Task: estimate the ML-r²SCAN with HSE06 band edges result for a samarium substitutional on potassium (Sm(K)) in ordered K0.5Li1.5Zr0.5Ti0.5O3 in C2/c (in the growth that favours it most) (remark: further charges may be stable).
Answer: formation energy with Fermi level in mid gap -1.56 eV

Task: estimate the ML-r²SCAN result for SrBiCuOSe2 in P21/m.
Answer: hole mass 1.68 m_e

Task: estimate the ML-r²SCAN result for a (100)-oriented CaO3 surface in P-421m.
Answer: ionization potential 5.23 eV

Task: estimate the ML-r²SCAN+rVV10 result for amorphous Zn57Sn35Mg8 oxide (remark: a learned potential made the glass).
Answer: Young's modulus 113 GPa